## Br6 Li2 Mg1 Sr1 (space group P2<sub>1</sub>/c)
ML-r2SCAN+rVV10 results
formation energy per atom: -1.91 eV atom⁻¹

## Ba2 Bi2 O1 Sr2 (space group I4/mmm)
ML-r2SCAN and r2SCAN+rVV10 results
ε(0): 23.0

## Rb3Nb(O2)4 (space group I-42m)
ML-DFT (r2SCAN) results
ε(0): 9.0

## Ag8 La1 Sb4(107) surface (space group I4/mmm)
ML-DFT (r2SCAN) results
surface energy: 0.53 J/m2

## In5As3S3 (space group Pmm2)
ML-DFT (r2SCAN) results
remark: without LO-TO splitting
ω<sub>max</sub>(Γ): 323 cm^-1

## Ca-Ta-O-N glass (cation ratio Ca:Ta = 57:43, N/(N+O) = 0.44)
ML-DFT (r2SCAN) results
remark: a learned potential made the glass
static dielectric constant: 16.4

## Fe1 P1 Ta1 (space group P-62m)
ML-PBEsol + spin-orbit coupling results
electrical resistivity at 300 K: 101 micro-ohm cm

## Re/Cd<sub>2</sub>SeTe(001) stack
ML-DFT (r2SCAN) results
interface energy: 1.49 J/m2

## CaFeTi(AsO4)3 (space group R3c)
ML-r2SCAN+U results
remark: without LO-TO splitting
ω<sub>max</sub>(Γ): 1003 cm^-1

## SiHfPGeO<sub>x</sub> glass (Si:Hf:P:Ge = 43:28:21:8)
ML-r2SCAN+rVV10 results
remark: a learned potential made the glass
formation energy E<sub>f</sub>: -2.93 eV atom⁻¹

## AlHfYCaO<sub>x</sub> glass (Al:Hf:Y:Ca = 44:32:16:8)
ML-r2SCAN with HSE06's shift results
remark: a learned potential made the glass; this method failed a lab check
predicted band gap energy by the Tauc method: 5.76 eV

## Co1 Pd3(110) surface (space group P2<sub>1</sub>/m)
ML-DFT (r2SCAN) results
workfunction: 4.78 eV

## Na2NiAl2HfO4(PO4)2 (space group I41/acd)
ML-hybrid DFT (HSE06) results
predicted bandgap energy: 5.55 eV

## O4 Sr1 W1 (space group I4<sub>1</sub>/a), Y substituting for Sr
ML-r2SCAN with HSE06 band edges results
remark: further charges may be stable
(1+/0) defect level above the top of the valence band: 4.88 eV

## Ca3AlRhO6 (space group R-3c)
ML-DFT (r2SCAN) results
effective mass of electrons: 5.8 mₑ

## Be2 Ho2 N3(10-1) surface (space group C2/m)
ML-DFT (r2SCAN) results
workfunction: 2.38 eV